Estimates from a network trained on simulations for possibly hypothetical materials (not simulated directly):

| Compound | Symmetry | Functional | Shear modulus [GPa] |
|---|---|---|---|
| Y6Ni2Hg | Immm | ML-DFT (r2SCAN) | 23.6 |